Estimates from a network trained on simulations (not simulated directly):

[ML-r²SCAN+rVV10 with HSE06 band edges] PbSe(110) on KF(100): valence offset (film less substrate) = 4.38 eV
[ML-r²SCAN+rVV10 with HSE06 band edges] orthorhombic BiVO4(010) on KInTe2(110), lattice match 2: valence offset (film less substrate) = -3.10 eV
[ML-r²SCAN+rVV10 with HSE06 band edges] F-43m BeSe(110) on P-3m1 Ba3MgNb2O9(01-11): valence offset (film less substrate) = 1.81 eV
[ML-r²SCAN+rVV10 with HSE06 band edges] LaScO3(100) on ZnTe(110): valence offset (film less substrate) = -2.57 eV
[ML-r²SCAN+rVV10 with HSE06 band edges] Na2S(110) on hexagonal CdSe(10-10), lattice match 2: valence offset (film less substrate) = -0.73 eV
[ML-r²SCAN+rVV10 with HSE06 band edges] Xe(111) on SrTiO3(110): valence offset (film less substrate) = -1.10 eV
[ML-r²SCAN+rVV10 with HSE06 band edges] Pnma Ca2GeO4(100) on Pna21 CdP2(100): valence offset (film less substrate) = -2.53 eV
[ML-r²SCAN+rVV10 with HSE06 band edges] BeO(10-10) on KInTe2(100): valence offset (film less substrate) = -2.79 eV
[ML-r²SCAN+rVV10 with HSE06 band edges] R-3c Cr2O3(0001) on Pbcn AlTaO4(010): valence offset (film less substrate) = 1.05 eV
[ML-r²SCAN+rVV10 with HSE06 band edges] InGaP2(112) [zincblende (110)] on LaN(100): valence offset (film less substrate) = 0.18 eV
[ML-r²SCAN+rVV10 with HSE06 band edges] Mg2Si(110) on CdI2-type ZnO2H2(0001): valence offset (film less substrate) = 3.58 eV
[ML-r²SCAN+rVV10 with HSE06 band edges] R-3m RbSmS2(0001) on I41/amd TiO2(101) (remark: 4f levels left out): valence offset (film less substrate) = 3.15 eV
[ML-r²SCAN+rVV10 with HSE06 band edges] BaHBr(001) on CuInS2(110): valence offset (film less substrate) = -1.05 eV
[ML-r²SCAN+rVV10 with HSE06 band edges] C2/c SrSiO3(10-1) on 6H SiC(0001)B: valence offset (film less substrate) = -2.99 eV
[ML-r²SCAN+rVV10 with HSE06 band edges] trigonal SiO2(10-10) on Bi2S3(100): valence offset (film less substrate) = -2.61 eV
[ML-r²SCAN+rVV10 with HSE06 band edges] LiF(100) on KCl(100), lattice match 2: valence offset (film less substrate) = -2.24 eV
[ML-r²SCAN+rVV10 with HSE06 band edges] F-43m AlSb(110) on F-43m CdTe(110): valence offset (film less substrate) = 0.54 eV
[ML-r²SCAN+rVV10 with HSE06 band edges] GdScO3(001) on trigonal La2O3(0001) (remark: 4f levels left out): valence offset (film less substrate) = 0.07 eV
[ML-r²SCAN+rVV10 with HSE06 band edges] In2Se3(10-10) on SrO2(001): valence offset (film less substrate) = 0.73 eV
[ML-r²SCAN+rVV10 with HSE06 band edges] Tm2O3(110) on trigonal SiO2(10-10) (remark: 4f levels left out): valence offset (film less substrate) = 0.94 eV
[ML-r²SCAN+rVV10 with HSE06 band edges] SiO2(001) [P41212] on Ba2ZrS4(001): valence offset (film less substrate) = -2.43 eV
[ML-r²SCAN+rVV10 with HSE06 band edges] P4mm PbTiO3(100) on P63/mmc LiO(0001): valence offset (film less substrate) = -0.07 eV
[ML-r²SCAN+rVV10 with HSE06 band edges] ZnAs(001) on BaTiF6(10-10): valence offset (film less substrate) = 5.86 eV
[ML-r²SCAN+rVV10 with HSE06 band edges] P4/nmm ThOSe(001) on P212121 Ag2SiO3(001): valence offset (film less substrate) = 0.75 eV